film of AuSb₂ on GaAs(110) by ML-r2SCAN -> interface energy per unit area 0.72 J/m2
amorphous Se35P65 by ML-r2SCAN+rVV10 (remark: a learned potential made the glass) -> ΔEf 0.03 eV atom⁻¹
Pm3̄m Pd₃Sn(100)/P4̄m2 AlInAs₂(112) [zincblende (110)] stack, fit 4 by ML-r2SCAN+rVV10 with HSE06 band edges (remark: this method failed a lab check) -> electron injection barrier 0.66 eV
Zn₂GaO₂N (Cmc2₁), substitutional S impurity at the N site (SN) by ML-HSE06 (remark: further charges may be stable) -> (+/0) thermodynamic transition level above the valence band edge 2.66 eV